Estimates from a network trained on simulations for known or invented materials.

Crystal; Method; Remark; Result
P21/m TiS3(001) on Fm-3m CaTe(100); ML-r²SCAN+rVV10 with HSE06 band edges; -; Ev(TiS3) - Ev(CaTe) -0.98 eV
hexagonal PrBr3(10-10) covered by tetragonal PdSe(100); ML-r²SCAN+rVV10 with HSE06 band edges; 4f levels left out; Ev(PdSe) - Ev(PrBr3) 1.75 eV
Fm-3m SrS(100) on P3221 SiO2(10-10); ML-r²SCAN+rVV10 with HSE06 band edges; -; Ev(SrS) - Ev(SiO2) 2.43 eV
tetragonal Ba2OTe(001) covered by rhombohedral Sr3P2O8(0001); ML-r²SCAN+rVV10 with HSE06 band edges; -; Ev(Sr3P2O8) - Ev(Ba2OTe) -2.28 eV
P-4m2 AlInAs2(100) [zincblende (110)] on Pnma YCuS2(001); ML-r²SCAN+rVV10 with HSE06 band edges; -; Ev(AlInAs2) - Ev(YCuS2) 1.10 eV
orthorhombic ScAlN2(010) [wurtzite (10-10)] covered by monoclinic Gd3BiO3(100); ML-r²SCAN+rVV10 with HSE06 band edges; 4f levels left out; Ev(Gd3BiO3) - Ev(ScAlN2) 3.06 eV
matlockite-type PbBrF(001) covered by β-BaO2H2(10-1); ML-r²SCAN+rVV10 with HSE06 band edges; -; Ev(BaO2H2) - Ev(PbBrF) 0.65 eV
B1 MgO(100) covered by orthorhombic Sr2Nb2O7(010); ML-r²SCAN+rVV10 with HSE06 band edges; -; Ev(Sr2Nb2O7) - Ev(MgO) -1.49 eV
P63/mmc CuScO2(11-22) on P-4m2 Si3Ge(112) [diamond structure (110)]; ML-r²SCAN+rVV10 with HSE06 band edges; -; Ev(CuScO2) - Ev(Si3Ge) -1.48 eV
Pnma Ca2Si(001) on P-3m1 SnSe2(0001); ML-r²SCAN+rVV10 with HSE06 band edges; -; Ev(Ca2Si) - Ev(SnSe2) 0.95 eV
monoclinic SrNb2O6(010) covered by rhombohedral RbIO3(11-20); ML-r²SCAN+rVV10 with HSE06 band edges; -; Ev(RbIO3) - Ev(SrNb2O6) 0.48 eV
orthorhombic PdSe2(001) covered by zircon-type NbBO4(100); ML-r²SCAN+rVV10 with HSE06 band edges; -; Ev(NbBO4) - Ev(PdSe2) -3.46 eV
monoclinic BiS2(10-1) covered by CrVO4-type InVO4(001); ML-r²SCAN+rVV10 with HSE06 band edges; -; Ev(InVO4) - Ev(BiS2) -2.16 eV
Pnma SrZrO3(001) on Cmce LaOS(110), fit 2; ML-r²SCAN+rVV10 with HSE06 band edges; -; Ev(SrZrO3) - Ev(LaOS) -2.81 eV
tetragonal Rb2HgO2(001) covered by orthorhombic SrHfO3(101); ML-r²SCAN+rVV10 with HSE06 band edges; -; Ev(SrHfO3) - Ev(Rb2HgO2) 0.78 eV
monoclinic ScAl3N4(010) [wurtzite (11-20)] covered by cubic BaO(100); ML-r²SCAN+rVV10 with HSE06 band edges; -; Ev(BaO) - Ev(ScAl3N4) -0.84 eV